orthorhombic ScTaRh2Sb2 (Pmn2_1, No. 31) / ML-r2SCAN meta-GGA / isotropic average of the lattice thermal conductivity tensor at room temperature without isotopic disorder (phonon Boltzmann equation, r2SCAN meta-GGA) 11.7 W/(m K)
Pt3Ge(101) [I4/mcm]/germanium dioxide (101) [P4_2/mnm] interface / ML-r2SCAN+rVV10 (remark: this method failed a lab check) / ideal work of separation 1.60 J m-2
ZnMgTe (56.25% Zn)/gallium antimonide heterojunction, coherently strained to (001)-oriented In0.25Al0.75Sb / ML-HSE06 with spin–orbit coupling (remark: this method failed a lab check) / valence band offset E_v(Zn0.5625Mg0.4375Te) − E_v(GaSb) -1.13 eV
AlGaP (81.25% Al)/In0.125Ga0.875As0.25P0.75 heterojunction, coherently strained to (001)-oriented GaAs / ML-HSE06 with spin–orbit coupling (remark: this method failed a lab check) / valence band offset E_v(Al0.8125Ga0.1875P) − E_v(In0.125Ga0.875As0.25P0.75) -0.54 eV
amorphous La74Al19Zr7 oxide / ML-r2SCAN+rVV10 (remark: a learned potential made the glass) / gravimetric density 5.77 g/cm3
trigonal InRh2Ge2 (P-3m1, No. 164) / ML-r2SCAN meta-GGA / predicted E_gap 0.00 eV
cubic NpPt7 (Fm-3m, No. 225), (331)-oriented surface / ML-DFT (PBEsol) / work function Φ 4.86 eV
monoclinic Ga3Fe4Ge10 (Pc, No. 7) / ML-r2SCAN meta-GGA / predicted E_gap 0.00 eV
monolayer α-In2Se3 (octahedral In down) on Os(0001) / ML-r2SCAN+rVV10 / unrelaxed W_sep 2.54 J m-2
Mg in W at 850 K / ML-r2SCAN meta-GGA / GB segregation free energy -0.73 eV
VMnB2 (Pmc21) / ML-r2SCAN meta-GGA / plasma frequency ω_p 2.49 eV
bilayer ScAgP2S6 / ML-r2SCAN+rVV10 (remark: this method failed a lab check) / W_sep 0.242 J m-2
cubic Al6Cd5Bi4O20 (P-43m, No. 215), Cd vacancy migration, ion charge: 2, path: the easiest / ML-HSE06 on a learned potential's paths / activation energy for migration 1.43 eV
tetragonal La3Ge9As3RuRh23 (I-4m2, No. 119) / ML-r2SCAN meta-GGA / electron-phonon resistivity at 300 K 57 uOhm cm
monoclinic LiMn2Ga2AgPo4 (P2_1/m, No. 11), (100)-oriented surface / ML-r2SCAN meta-GGA / work function Φ 4.32 eV
amorphous Nb34Ti48Ta18 / ML-r2SCAN meta-GGA (remark: a learned potential made the glass; the modulus is about 15% above a fully relaxed glass's) / Young's modulus (Y) 91 GPa
triclinic Sc2TeSF2 (P1, No. 1) / ML-r2SCAN meta-GGA (remark: without LO-TO splitting) / highest-frequency Γ mode without LO–TO splitting 437 1/cm
LiGaO2 (R-3m), (01-18) surface, from the bulk band edges / ML-r2SCAN meta-GGA / ionization potential 6.52 eV
orthorhombic RbTeF5 (Pnma, No. 62), (210)-oriented surface / ML-r2SCAN+rVV10 / ionization potential 7.69 eV
monoclinic RbAuSnS3 (C2/m, No. 12) / ML-r2SCAN meta-GGA / high-frequency dielectric constant ε_∞ (r2SCAN) 4.76
Sc3Rh4Ga (R-3m) / ML-r2SCAN meta-GGA / predicted E_gap 0.00 eV
PtGa2 on 6H-SiC(000-1) / ML-r2SCAN meta-GGA / specific interfacial energy 1.60 J m-2
SrZr0.75Sn0.25O3/KTa0.5Nb0.5O3 heterojunction, coherently strained to (001)-oriented AgTaO3 / an ML model of a dielectric-dependent hybrid with spin–orbit coupling (remark: this method failed a lab check) / valence band offset E_v(SrZr0.75Sn0.25O3) − E_v(KTa0.5Nb0.5O3) -0.30 eV
Na4SiHW3N7 (Ibam) / ML-r2SCAN meta-GGA / static dielectric constant κ 11.4